Machine-learning estimates, not calculations

Compound; Method; Remark; W_sep [J/m^2]
Pm-3m PrCd(111) on Pm-3m YbPd(111); estimated r²SCAN+rVV10; -; 2.56
LiPd(10-10) (P-6m2)/NaErS2(10-14) (R-3m); estimated r²SCAN+rVV10; this method failed a lab check: work of separation; 1.25
C2/m NbAs2(001) on I4/mmm Mn2Au(110); estimated r²SCAN+rVV10; -; 2.69
IrSi(011) (Pnma)/Bi2Se3(0001) (R-3m); estimated r²SCAN+rVV10; this method failed a lab check: work of separation; 0.64
Cu15Si4(110) (I-43d)/BaPd(010) (Cmcm); estimated r²SCAN+rVV10; -; 1.93
V2GaC(0001) (P63/mmc)/PtGe(001) (Pnma); estimated r²SCAN+rVV10; -; 3.76
IrO2(101) (P42/mnm)/ZrMo2(100) (Fd-3m); estimated r²SCAN+rVV10; -; 5.16
R-3m PtCoO2(0001) on P6/mmm LaZn5(0001); estimated r²SCAN+rVV10; -; 5.01
Pm-3m Ti3AlN(110) on C2/m Nb2Se(001); estimated r²SCAN+rVV10; -; 2.67
TiC(100) (Fm-3m)/Ta3Al2C(100) (P4132); estimated r²SCAN+rVV10; -; 3.52
HfW2(110) (Fd-3m)/TiN(100) (Fm-3m); estimated r²SCAN+rVV10; -; 3.18
Pnma Pt2Ge3(201) on Fm-3m Th(100); estimated r²SCAN+rVV10; -; 2.99
PtGe2(101) (Pnnm)/Be(10-11) (P63/mmc); estimated r²SCAN+rVV10; -; 2.6
Cr(100) (Im-3m)/AgCoO2(0001) (P63/mmc); estimated r²SCAN+rVV10; this method failed a lab check: work of separation; 2.17
PdCoO2(0001) (R-3m)/YZn(111) (Pm-3m); estimated r²SCAN+rVV10; -; 4.95
CuMnAs(001) (P4/nmm)/Nb3Au(111) (Pm-3n); estimated r²SCAN+rVV10; -; 3.61